Calculated results with some random noise added

compound  symmetry  case  theory  remark  result
anatase titania  -  complex of a nitrogen atom occupying an oxygen lattice site and an yttrium atom occupying a titanium lattice site (N_O–Y_Ti)  approximate HSE06  -  binding energy (positive if they attract) (N_O(-1) + Y_Ti(-1) → N_O–Y_Ti(-2)) -0.22 eV
m-hafnium dioxide  -  complex of a sulfur atom occupying an oxygen lattice site and a tin atom occupying a hafnium lattice site (S_O–Sn_Hf)  approximate HSE06  S_O–Sn_Hf(+8) has rearranged away from the named sites; the host may rearrange around S_O–Sn_Hf(+8); S_O–Sn_Hf(+8) may not be converged; S_O(+8) may not be converged; a level of S_O–Sn_Hf may be missing  binding energy (positive if they attract) (S_O(+8) + Sn_Hf(0) → S_O–Sn_Hf(+8)) 0.33 eV
beta-Si3N4  P63/m  Mg on Si's site next to Mg on Si's site  approximate HSE06  Mg_Si–Mg_Si(-4) may not be converged  binding energy (positive if they attract) (Mg_Si(-2) + Mg_Si(-2) → Mg_Si–Mg_Si(-4)) -2.84 eV
2H-aluminium nitride  -  complex of a gallium atom occupying an aluminum lattice site and a nitrogen vacancy (Ga_Al–V_N)  approximate HSE06  -  binding energy (positive if they attract) (Ga_Al(0) + v_N(-1) → Ga_Al–v_N(-1)) 1 eV
wurtzite zinc(II) oxide  No. 186  complex of a gallium atom occupying a zinc lattice site and a silicon atom occupying a zinc lattice site (Ga_Zn–Si_Zn)  approximate HSE06  -  binding energy (positive if they attract) (between neutral defects) -0.68 eV
sinoite (disilicon dinitride oxide)  -  complex of a boron atom occupying a silicon lattice site and an oxygen vacancy (B_Si–V_O)  approximate HSE06  -  binding energy (positive if they attract) (between neutral defects) 2.88 eV
α-quartz SiO2  P3221  Hf on Si's site next to P on Si's site  approximate HSE06  Hf_Si–P_Si(-1) has rearranged away from the named sites; the host may rearrange around Hf_Si–P_Si(-1)  binding energy (positive if they attract) (Hf_Si(0) + P_Si(-1) → Hf_Si–P_Si(-1)) 1.58 eV
hafnium orthosilicate (HfSiO4)  No. 141  complex of a nitrogen atom occupying an oxygen lattice site and an yttrium atom occupying a hafnium lattice site (N_O–Y_Hf)  approximate HSE06  the host may rearrange around N_O–Y_Hf(+1)  binding energy (positive if they attract) (N_O(+2) + Y_Hf(-1) → N_O–Y_Hf(+1)) 1.1 eV
tungstenite (tungsten disulphide)  No. 194  complex of a sulfur vacancy and the hydrogen interstitial (V_S–H_i)  approximate HSE06  -  binding energy (positive if they attract) (v_S(-1) + H_i(0) → v_S–H_i(-1)) 2.43 eV
h-BN  P63/mmc  B on N's site next to N on B's site  approximate HSE06  -  binding energy (positive if they attract) (B_N(-2) + N_B(0) → B_N–N_B(-2)) 9.03 eV
4H-SiC  P63mc  S on C's site next to a vacancy of Si  approximate HSE06  S_C–v_Si can rearrange into a lower defect; v_Si can rearrange into a lower defect  binding energy (positive if they attract) (Fermi level at mid-gap) 3.34 eV
wurtzite GaN  P63mc  Fe on Ga's site next to interstitial N  approximate HSE06  -  binding energy (positive if they attract) (Fe_Ga(0) + N_i(+1) → Fe_Ga–N_i(+1)) 0.61 eV
monoclinic ZrO2  P21/c  Ga on Zr's site next to Mg on Zr's site  approximate HSE06  the host may rearrange around Ga_Zr–Mg_Zr(-1)  binding energy (positive if they attract) (Ga_Zr(-1) + Mg_Zr(0) → Ga_Zr–Mg_Zr(-1)) 0.63 eV
sphalerite-type cadmium(II) telluride  -  complex of a gallium atom occupying a cadmium lattice site and a gallium atom occupying a cadmium lattice site (Ga_Cd–Ga_Cd)  approximate HSE06  -  binding energy (positive if they attract) (Ga_Cd(+1) + Ga_Cd(+1) → Ga_Cd–Ga_Cd(+2)) -0.26 eV